Approximate values: calculated results with some random noise added.

Approximate hybrid DFT (HSE06) ΔE<sub>seg</sub> (Si<sub>0.5</sub>Ge<sub>0.5</sub> bulk → interface) for an interfacial S_Ge or S_Si defect in the Si<sub>0.5</sub>Ge<sub>0.5</sub>/Si(110) heterostructure (impurity sheet density 1.19×10¹⁴ cm⁻²) (remark: the alloy is an ordered stand-in): about 0.09 eV.
With the approximate hybrid DFT (HSE06) functional, the ΔE<sub>seg</sub> (In<sub>0.5</sub>Al<sub>0.5</sub>P bulk → interface) for Sc in place of Al, Ga or In at the interface of In0.5Al0.5P on In0.5Ga0.5P(001) (1.55×10¹⁴ per cm²) works out to 0.0 eV.
Evaluating the ΔE<sub>seg</sub> (AlN bulk → interface) for interfacial N-site Bi in the AlN/GaN(0001) heterostructure (impurity sheet density 2.85×10¹⁴ cm⁻²) with approximate hybrid DFT (HSE06) gives -1.9 eV.
The approximate DFT (r2SCAN) energy change on moving the impurity from bulk silicon to the interface for an interfacial Bi_Ge or Bi_Si defect in the Si<sub>0.5</sub>Ge<sub>0.5</sub>/Si(001) heterostructure (impurity sheet density 0.84×10¹⁴ cm⁻²) (remark: the alloy is an ordered stand-in) is about 0.04 eV.
For the ΔE<sub>seg</sub> (In<sub>0.25</sub>Ga<sub>0.75</sub>As bulk → interface) for interfacial As-site Te in the In<sub>0.25</sub>Ga<sub>0.75</sub>As/GaAs(001) heterostructure (impurity sheet density 1.56×10¹⁴ cm⁻²), the approximate hybrid DFT (HSE06) value is about -0.02 eV.
With the approximate hybrid DFT (HSE06) functional, the ΔE<sub>seg</sub> (Al<sub>0.25</sub>Ga<sub>0.75</sub>As bulk → interface) for germanium sitting on aluminum or gallium sites where the Al<sub>0.25</sub>Ga<sub>0.75</sub>As layer meets the underlying GaAs(001) (impurity sheet density 1.56×10¹⁴ cm⁻²) works out to 0.03 eV.
The approximate DFT (r2SCAN) energy change on moving the impurity from bulk silicon to the interface for Se in place of Ge or Si at the interface of Ge on Si(110) (0.8×10¹⁴ per cm²) is about -0.1 eV.
Next is the Br interstitial at the interface between Ge and the Si(001) substrate (impurity sheet density 0.84×10¹⁴ cm⁻²), where approximate DFT (r2SCAN) puts the energy change on moving the impurity from bulk germanium to the interface at about 0.07 eV.
As for the Na interstitial at the interface between Ge and the Si(001) substrate (impurity sheet density 0.84×10¹⁴ cm⁻²), the energy change on moving the impurity from bulk germanium to the interface with approximate DFT (r2SCAN) comes out at about -0.11 eV.
For an interstitial chlorine atom at the interface of Al<sub>0.25</sub>Ga<sub>0.75</sub>N grown on (0001)-oriented GaN (impurity sheet density 2.85×10¹⁴ cm⁻²) (remark: a nearly equal site gives another shift), the approximate hybrid DFT (HSE06) ΔE<sub>seg</sub> (GaN bulk → interface) is about -0.08 eV.
What does approximate hybrid DFT (HSE06) give for the energy change on moving the impurity from bulk germanium to the interface of the Li interstitial at the interface between Ge and the Si(001) substrate (impurity sheet density 1.69×10¹⁴ cm⁻²)? about -0.1 eV.
Approximate DFT (r2SCAN) | tin sitting on gallium or indium sites where the In<sub>0.25</sub>Ga<sub>0.75</sub>As layer meets the underlying GaAs(001) (impurity sheet density 0.78×10¹⁴ cm⁻²) | ΔE<sub>seg</sub> (In<sub>0.25</sub>Ga<sub>0.75</sub>As bulk → interface) | about 0.07 eV
Applied to an interfacial P_Ge or P_Si defect in the Si<sub>0.5</sub>Ge<sub>0.5</sub>/Si(001) heterostructure (impurity sheet density 1.69×10¹⁴ cm⁻²) (remark: the alloy is an ordered stand-in), approximate hybrid DFT (HSE06) gives the energy change on moving the impurity from bulk silicon to the interface as 0.0 eV.
Modelling Ge in place of Ga or In at the interface of In0.5Ga0.5P on GaAs(001) (1.56×10¹⁴ per cm²) with approximate DFT (r2SCAN), one finds that the ΔE<sub>seg</sub> (GaAs bulk → interface) is -0.03 eV.
Here the ΔE<sub>seg</sub> (Si<sub>0.5</sub>Ge<sub>0.5</sub> bulk → interface) for an interfacial Zn_Ge or Zn_Si defect in the Si<sub>0.5</sub>Ge<sub>0.5</sub>/Si(110) heterostructure (impurity sheet density 0.6×10¹⁴ cm⁻²) (remark: the alloy is an ordered stand-in) is given by approximate DFT (r2SCAN) as about 0.0 eV.
